# Machine-learning estimates for known or invented materials

crystal	space group	system	theory	remark	result
Cd2SnSe4	Ama2, no. 40	vacant Sn site, at the defect's most favorable μ limit	ML-r²SCAN+rVV10 with HSE06 band edges	further charges may be stable	energy of formation for net charge 0 with the electron chemical potential at the VBM 2.38 eV
C20H12Cd3As2O12	P-1, no. 2	-	ML-r²SCAN+rVV10 shifted to the HSE06 gap	-	ideal solar cell efficiency for a 0.5 μm thick absorber with direct absorption only 0.0 %
Cu2InSbS4	I-4, no. 82	-	ML-r2SCAN meta-GGA	-	highest piezoelectric d constant for shear deformation 20.9 pC/N
Sr2Ni3PtGa4	P-4m2, no. 115	-	ML-r2SCAN meta-GGA	-	electrical resistivity times electron MFP 13.3 ×10⁻¹⁶ Ω m²
BaCoGeF	P4/nmm, no. 129	-	ML-r²SCAN+rVV10	-	net magnetic moment μ 0.000 μB per atom
TiNH	P4/nmm, no. 129	neutral vacant N site	ML-r2SCAN meta-GGA	-	vacancy-induced change in total magnetic moment 0.004 μ_B
Mg2HfN2	P-4m2, no. 115	-	ML-r2SCAN meta-GGA	-	largest phonon frequency in the Brillouin zone 668 cm-1
TiV2(110) surface	I4_122, no. 98	-	ML-r2SCAN meta-GGA	-	tensile surface stress τ averaged over in-plane directions 0.85 N/m
Ac3GaVS7	P63	-	ML-r²SCAN and HSE06	-	hydrostatic piezoelectric strain coefficient (magnitude) 13.22 pC/N
PdTiSnO6	P2	-	ML-r²SCAN and PBEsol+U	-	strongest infrared line wavenumber 536 cm-1
Ca2Cr4Ge9Se6	R-3m	-	ML-r2SCAN meta-GGA	-	electronic density of states at the Fermi level N(E_F) 0.144 per eV per atom
Pd8Zn2Sb	C2/m, no. 12	-	ML-r2SCAN meta-GGA	-	elastic stiffness C44 59.2 GPa